Machine-learning estimates, not calculations

Crystal  Functional  Remark  Work of interfacial separation [J m-2]
MgCu₂(111) [Fd3̄m] deposited on lead fluoride (111) [Fm3̄m]  ML-r2SCAN+rVV10  this method failed a lab check: work of separation  1
CoPt(001) [P4/mmm] deposited on TbZn(111) [Pm3̄m]  ML-r2SCAN+rVV10  -  4.3
lanthanum(111) [Fm3̄m] deposited on antimony(0001) [R3̄m]  ML-r2SCAN+rVV10  -  1.4
hafnium ditelluride (0001) [P3̄m1] deposited on AuSn(0001) [P6₃/mmc]  ML-r2SCAN+rVV10  -  0.7